# Neural-network predictions for materials that may not exist (not calculations)

Mg3O2Se (#142) by ML-HSE06 hybrid DFT → estimated band gap 3.7 eV